Machine-learning estimates, not calculations

According to ML-HSE, Nb$_{\mathrm{i}}$ migration in In$_2$O$_3$ (Ia-3) (bixbyite, charge state +3) has a migration barrier of 1.58 eV. At the estimated HSE level, Fe$_{\mathrm{i}}$ migration in ZnTe (charge state +1) shows a migration barrier of 0.41 eV.